MgCoS2 in Pmn21, S vacancy by ML-DD-RSH-CAM (remark: further charges may be stable) → transition level above valence band (0/-1) 3.31 eV
TeO2 in P41212, No. 92, Fe_Te defect by ML-r2SCAN with HSE06 band edges (remark: further charges may be stable) → transition level above valence band (0/-1) 1.09 eV
Al2K3As3 in P21/m, No. 11, O_As defect by ML-r2SCAN+rVV10 with HSE06 band edges (remark: further charges may be stable) → transition level above valence band (0/-1) 1.78 eV
MoO2 in R3m, Ta on Mo's site by ML-HSE (remark: further charges may be stable) → transition level above valence band (0/-1) 0.25 eV
SnMgSr in Pnma, No. 62, Sn_i defect by ML-r2SCAN with HSE06 band edges (remark: further charges may be stable) → transition level above valence band (0/-1) 0.14 eV
In6PtGe2O9 in Fm-3m, No. 225, In_Pt defect by ML-HSE (remark: further charges may be stable) → transition level above valence band (0/-1) 2.02 eV
Ga2Ca5Sb6 in Pbam, No. 55, H_i defect by ML-r2SCAN+rVV10 with HSE06 band edges (remark: further charges may be stable) → transition level above valence band (0/-1) 0.15 eV
La2O3 in P-3m1, No. 164, N_O defect by ML-r²SCAN (remark: further charges may be stable) → transition level above valence band (0/-1) 2.17 eV